Machine-learning estimates, not calculations

YSi(010)/TiTc(111) by surrogate r2SCAN+rVV10 => W$_{sep}$ 3.25 J m-2
P4/mbm Nb3B2(111) on P63/mmc Tc(0001) by surrogate r2SCAN+rVV10 => W$_{sep}$ 5 J m-2
Ni(110)/RbI(110) by surrogate r2SCAN+rVV10 (remark: this method failed a lab check: work of separation) => W$_{sep}$ 0.63 J m-2
Pt$_6$Si$_5$(001)/CaO$_2$H$_2$(0001) by surrogate r2SCAN+rVV10 (remark: this method failed a lab check: work of separation) => W$_{sep}$ 0.51 J m-2
FePd(001)/GaAs(100) by surrogate r2SCAN+rVV10 (remark: this method failed a lab check: work of separation) => W$_{sep}$ 3.01 J m-2
P-6m2 WN(0001) on P63/mmc Zn(0001) by surrogate r2SCAN+rVV10 => W$_{sep}$ 3.61 J m-2
CaS(100)/Cu$_3$TaS$_4$(100) by surrogate r2SCAN+rVV10 => W$_{sep}$ 0.9 J m-2
MgPd(100)/SiC$_2$N$_4$(111) by surrogate r2SCAN+rVV10 (remark: this method failed a lab check: work of separation) => W$_{sep}$ 1.34 J m-2
ZnF$_2$(101)/Cs$_2$S(101) by surrogate r2SCAN+rVV10 => W$_{sep}$ 0.51 J m-2
ZrSi$_2$(010)/La$_2$BiO$_2$(101) by surrogate r2SCAN+rVV10 => W$_{sep}$ 1.88 J m-2
LaPd$_3$(110)/V$_2$AlC(10-10) by surrogate r2SCAN+rVV10 => W$_{sep}$ 2.86 J m-2
ScPO$_4$(110)/Sr$_3$SiO$_5$(110) by surrogate r2SCAN+rVV10 => W$_{sep}$ 1.22 J m-2
TiGe$_2$(001)/Mg$_3$Sb$_2$(10-11) by surrogate r2SCAN+rVV10 (remark: this method failed a lab check: work of separation) => W$_{sep}$ 1.07 J m-2
Fm-3m Pb(100) on Pnma YAlO3(100) by surrogate r2SCAN+rVV10 (remark: this method failed a lab check: work of separation) => W$_{sep}$ 0.62 J m-2
PtCoO$_2$(0001)/Nb$_2$Se$_3$(10-1) by surrogate r2SCAN+rVV10 => W$_{sep}$ 2.78 J m-2
ZrAl$_3$(001)/SrPd$_2$(110) by surrogate r2SCAN+rVV10 => W$_{sep}$ 3.23 J m-2
Cu(111)/CsAu(110) by surrogate r2SCAN+rVV10 (remark: this method failed a lab check: work of separation) => W$_{sep}$ 1.14 J m-2
Im-3m Li(100) on P63/mmc Ti(10-10) by surrogate r2SCAN+rVV10 => W$_{sep}$ 1.88 J m-2
P63/mmc Tc(0001) on I-42d AgGaTe2(103) by surrogate r2SCAN+rVV10 (remark: this method failed a lab check: work of separation) => W$_{sep}$ 2.17 J m-2
P63/mmc WB2(0001) on P-3m1 Li2CeN2(0001) by surrogate r2SCAN+rVV10 (remark: this method failed a lab check: work of separation) => W$_{sep}$ 1.25 J m-2
MnGa(001)/WS$_2$(0001) by surrogate r2SCAN+rVV10 (remark: this method failed a lab check: work of separation) => W$_{sep}$ 1.16 J m-2
MnPt(101)/BaPdS$_2$(110) by surrogate r2SCAN+rVV10 (remark: this method failed a lab check: work of separation) => W$_{sep}$ 1.46 J m-2
Cu$_2$HgSiTe$_4$(001)/BaSnO$_3$(110) by surrogate r2SCAN+rVV10 => W$_{sep}$ 0.82 J m-2
R-3m MoB2(10-14) on P-3m1 Ag2F(10-10) by surrogate r2SCAN+rVV10 => W$_{sep}$ 1.93 J m-2